# Values estimated by a neural network for materials that may not exist (not simulated directly)

amorphous La0.72Lu0.28OxNy (N/(N+O) = 0.5) | ML-r2SCAN+rVV10 (remark: a learned potential made the glass) | density 6.87 g/cc
amorphous As14Ge47Se39 | ML-r2SCAN+rVV10 (remark: a learned potential made the glass) | density 4.81 g/cc
amorphous Sb28As20Se52 | ML-r2SCAN+rVV10 (remark: a learned potential made the glass) | density 5.02 g/cc
amorphous Nb2O5-La2O3-HfO2 (26.1 mol% HfO2 and 23.5 mol% La2O3, balance Nb2O5) | ML-r2SCAN+rVV10 (remark: a learned potential made the glass) | density 5.69 g/cc
amorphous SiO2-TiO2-P2O5 (34.1 mol% TiO2 and 13.6 mol% P2O5, balance SiO2) | ML-r2SCAN+rVV10 (remark: a learned potential made the glass) | density 2.62 g/cc
amorphous Zn62Hf35Ge3 oxide | ML-r2SCAN+rVV10 (remark: a learned potential made the glass) | density 7.22 g/cc
amorphous SiO2-SrO-TiO2 (15 mol% SrO and 12 mol% TiO2, balance SiO2) | ML-r2SCAN+rVV10 (remark: a learned potential made the glass) | density 2.78 g/cc
amorphous Ti48Zr47Ba5 oxide | ML-r2SCAN+rVV10 (remark: a learned potential made the glass) | density 4.79 g/cc
amorphous Ga0.77In0.12Zn0.07Al0.04O1.465 | ML-r2SCAN+rVV10 (remark: a learned potential made the glass) | density 5.41 g/cc
amorphous Sb6Se56Te38 | ML-r2SCAN+rVV10 (remark: a learned potential made the glass) | density 5.09 g/cc
amorphous Ta0.8Ba0.13Nb0.07O2.305 | ML-r2SCAN+rVV10 (remark: a learned potential made the glass) | density 7.10 g/cc
amorphous Zn56In30Al14 oxide | ML-r2SCAN+rVV10 (remark: a learned potential made the glass) | density 5.68 g/cc